README: all listed values are machine-learned estimates of what the stated method would give and should not be cited as calculations or measurements. Some random noise has been added.

ML-estimated r2SCAN predicts the work of separation after relaxation for a film of Rh(111) on X1 oxyorthosilicate-type La2SiO5(100) with 2.9 H atoms per square nanometre at the interface (remark: not checked against measurements) to be 0.8 J/m2.
This section concerns the Ir(111)/HfO2(110) (polar orthorhombic hafnia structure) boundary decorated with F at an areal density of 8.2 nm^-2 (remark: this method failed a lab check: a work of adhesion's change between two substrates), whose interfacial work of separation in ML-estimated r2SCAN+rVV10 is 2.1 J/m2.
For reference, the ML-estimated r2SCAN relaxed work of separation (impurity left on the energetically preferred surface) for the Ti(0001)-on-rutile-type ZnF2(100) interface carrying 1.1e15 C atoms per square centimetre (remark: not checked against measurements) is about 1.6 J/m2.
ML-estimated r2SCAN+rVV10 | the Re(0001)/ZnO(10-10) (wurtzite structure) boundary decorated with 12.9 S atoms per square nanometre (remark: this method failed a lab check: a work of adhesion's change between two substrates) | impurity-modified work of separation | about 0.6 J/m²
[ML-estimated r2SCAN+rVV10] The work of separation after relaxation for TiN(001) on Ru-ended caesium chloride-type RuSi(111) with F at an areal density of 5.5 nm^-2 between them (remark: this method has passed no lab check, and failed one on pairs that react) is 0.9 J/m².
At the ML-estimated r2SCAN level, the work of adhesion (energy per area to part the interface into relaxed surfaces, leaving the impurity where the energy is lower) for La2SiO5(-101) (X1 oxyorthosilicate structure) covered first with an amount of N equivalent to 0.55 ML and then with Re(0001) (remark: not checked against measurements) is about 0.76 J/m².
For HfO2(001) (baddeleyite structure) coated with Ta(110), with 8.8e14 B atoms per square centimetre at the boundary (remark: this method failed a lab check: a work of adhesion's change between two substrates), the separation energy per unit area (after relaxation, impurity kept on the side that minimizes the energy) expected from ML-estimated r2SCAN+rVV10 is 1.7 J/m².
Property: impurity-modified work of separation; system: Zr(0001) on A-type sesquioxide-type La2O3(0001) with C at an areal density of 7.5 nm^-2 trapped beneath the film (remark: not checked against measurements); ML-estimated r2SCAN value: 1.3 J/m².
Our ML-estimated r2SCAN+rVV10 estimate of the relaxed film-substrate work of separation for Cu(111)/RuO2(100) (rutile structure) with a sheet density of 3.6e14 Mn atoms per cm² between film and substrate (remark: this method has passed no lab check, and failed one on pairs that react) is 1.9 J/m2.
Based on ML-estimated r2SCAN, the relaxed work of separation for the Cd(0001)-on-B-ended aluminium diboride-type ZrB2(0001) interface carrying 9.6e14 atoms/cm² of Mg (remark: not checked against measurements) is estimated at 1.3 J/m².
According to ML-estimated r2SCAN, the relaxed work of separation (impurity left on the energetically preferred surface) for an overlayer of Ag(001) on rock salt-type VC(001) with S at an areal density of 2.6 nm^-2 at the buried interface (remark: not checked against measurements) equals 0.13 J/m².
Note on the Pd(111)/HfO2(101) (tetragonal zirconia structure) interface with F at an areal density of 11.1 nm^-2 (remark: this method failed a lab check: a work of adhesion's change between two substrates): relaxed interfacial work of separation with ML-estimated r2SCAN+rVV10 is about 1.8 J/m2.
At the ML-estimated r2SCAN level, the work of separation (relaxed, with the impurity staying on whichever surface gives the lower energy) for an overlayer of Au(001) on rhombohedral trifluoride-type AlF3(01-12) with an amount of B equivalent to 0.47 ML at the buried interface (remark: not checked against measurements) is 0.2 J/m2.
Here the work of separation after relaxation for Au(111) on rhenium trioxide-type ReO3(110) with 12.6 atoms of Si per square nanometre between them (remark: not checked against measurements) is given by ML-estimated r2SCAN as 1.09 J/m².
ML-estimated r2SCAN puts the interfacial work of separation for Fe(110) on MnP-type NiGe(011) with H impurities at 6.5e14 cm⁻² between them (remark: not checked against measurements) at 2.5 J/m².
